Please note that all values here are machine-learned estimates of the indicated method's results, not actual calculations or measurements. Some random noise has been added.

Going by surrogate r2SCAN, the interface segregation energy (referenced to the dopant inside the semiconductor, negative if the best interface site attracts it) for Se substituting for Si where Ti5Ge3 meets SiGe(110) (remark: an idealized interface) should be -2.6 eV.
For reference, the surrogate r2SCAN segregation energy (negative when the best interface site is more stable than a site inside the semiconductor) for the Ti_i defect at the Yb/Ge(110) interface (remark: an idealized interface) is -3.3 eV.
[surrogate HSE06] The trapping energy (energy released when the neutral cluster binds one more neutral interstitial) for an extra H atom between lattice sites held at a cluster of four Sb substituted next to a vacancy in silicon is about 1.2 eV.
Within surrogate HSE06, the defect binding energy (pair and separate parts all uncharged, positive means bound) for the 1NN complex of Be on the Sc sublattice with one W atom in an interstitial position in Sc2O3 (Ia-3) comes to 5.6 eV.
Q: What is the surrogate HSE06 pairing energy (isolated neutral defects minus neutral pair, positive if bound) for the first-neighbour pair formed by Se occupying one O site and the V_Zn defect in crystalline InGaZnO4, with Ga and Zn ordered in rows? A: 2.3 eV.
Surrogate r2SCAN | the Ni_i defect at the interface of Si(110) with an overlayer of Cr3Si (remark: an idealized interface) | segregation energy per dopant atom | -2.12 eV
If surrogate r2SCAN is used for the Pt(001)/HfO2(-111) (baddeleyite structure) boundary decorated with 13.7 O atoms per square nanometre (remark: not checked against measurements), the resulting interfacial work of separation (both surfaces relaxed, impurity retained by the one that binds it more strongly) is 0.10 J/m2.
When a film of Al(111) on fluorite-type SrF2(110) with Cl at 0.18 monolayer coverage at the interface (remark: this method failed a lab check: a work of adhesion's change between two substrates) is treated with surrogate r2SCAN+rVV10, the film-substrate work of separation (including relaxation, with the impurity remaining on the surface where it is more stable) is about 0.7 J/m².
The predicted trapping energy (energy released when the neutral cluster binds one more neutral interstitial) for one Cu atom in an interstitial position bound to a vacant site bordered by four Mg in substitutional positions in germanium, using surrogate HSE06, is 2.3 eV.
The segregation energy (dopant energy at the best interface site minus that inside the semiconductor) for one Li atom in an interstitial position at the SiGe(001) face beneath a layer of C49-TiSi2 (remark: an idealized interface), according to surrogate r2SCAN, is -0.5 eV.
The surrogate HSE06 functional places the neutral-pair binding energy for the 1NN complex of interstitial Al with an interstitial Pt atom in ZrO2 at 0.3 eV.
Density functional theory with surrogate HSE06 puts the neutral-interstitial binding energy for a vacancy with two Se on neighbouring lattice sites in silicon with a single vanadium interstitial attached at 2.0 eV.
For the complex formed when Zn at an interstitial site joins the BiV complex in germanium, the surrogate HSE06 interstitial detachment energy (cost of moving the added interstitial far from the cluster, all species neutral) is 4.0 eV.
Within the surrogate HSE06 approximation, the binding energy (drop in energy from two distant neutral defects to one neutral pair) for the 1NN complex of the Cl_O substitutional defect with a single Zr atom replacing Ti in TiO2 (I41/amd) takes the value about 1.2 eV.
